{"formula": "non-crystalline Zr19.2Zn13.4Ga3.1Sn2.7O61.7", "xc": "ML-r²SCAN+rVV10", "remark": "a learned potential made the glass", "modulus of elasticity [GPa]": 121}
{"formula": "4H-SiC(000-1) contacted by PdSb2", "xc": "ML-r²SCAN with HSE06 band edges", "remark": "this method failed a lab check", "φBn [eV]": 1.51}
{"formula": "triclinic MgPb2F12", "sg": "P-1, #2", "xc": "ML-r²SCAN+U+rVV10 and HSE06", "εs": 5.88}
{"formula": "orthorhombic KNaLiP7", "sg": "Pbca, #61", "xc": "ML-r2SCAN", "shear modulus [GPa]": 9.5}
{"formula": "tetragonal Cs2Ti6O13", "sg": "I4/m, #87", "xc": "ML-r²SCAN, averaged at 300 K, over all directions", "direction-averaged hole mass [m0]": 5.8}
{"formula": "InGaAs2(001) contacted by MgB2", "xc": "ML-r2SCAN", "specific interface energy γi [J/m2]": 0.69}
{"formula": "amorphous Co56Si29Zr15 oxynitride with 14% N", "xc": "ML-r²SCAN with HSE06's shift", "remark": "a learned potential made the glass; this method failed a lab check", "predicted Eg (Tauc) [eV]": 4.06}
{"formula": "Mg7MoInSn7Sb16", "sg": "P1", "xc": "ML-r²SCAN+rVV10", "predicted band gap Eg [eV]": 0.16}
{"formula": "non-crystalline Hf13.5Ta13.1La5.4O67.9", "xc": "ML-r²SCAN+rVV10", "remark": "a learned potential made the glass", "formation energy relative to the pure elements [eV atom⁻¹]": -3.47}
{"formula": "orthorhombic Na2PtO2(001)/tetragonal AgYTe2(100) interface, lattice match 2", "xc": "ML-r²SCAN+rVV10 with HSE06 band edges", "valence band offset of Na2PtO2 with respect to AgYTe2 [eV]": 0.47}
{"formula": "monoclinic Mn2Bi2RuWO12(111) surface", "sg": "C2/m, #12", "xc": "ML-r2SCAN", "E_surf [J/m2]": 0.69}
{"formula": "TlScS2", "sg": "P63/mmc", "case": "S vacancy", "xc": "ML-HSE06", "remark": "further charges may be stable", "E(+/0) - E_VBM [eV]": 0.95}
{"formula": "orthorhombic CsNaTiO3", "sg": "Cmcm, #63", "xc": "ML-r2SCAN", "CBM effective mass [m0]": 2.00}
{"formula": "tetragonal Mg3HgTe4", "sg": "I-42m, #121", "case": "Mg_{Te}", "xc": "ML-DD-RSH-CAM", "remark": "further charges may be stable", "E(+/0) - E_VBM [eV]": 1.79}
{"formula": "interface of InPSb (Sb content 6.25%) with InGaP (In content 75%) on GaAs(001)", "xc": "ML-HSE06 + SOC", "remark": "this method failed a lab check", "conduction band offset of In0.75Ga0.25P with respect to InP0.9375Sb0.0625 [eV]": 0.17}
{"formula": "Mg0.0625Cd0.9375Te/Hg0.125Cd0.875Te on CdTe(001)", "xc": "ML-HSE06 + SOC", "remark": "this method failed a lab check", "valence band offset of Mg0.0625Cd0.9375Te with respect to Hg0.125Cd0.875Te [eV]": -0.11}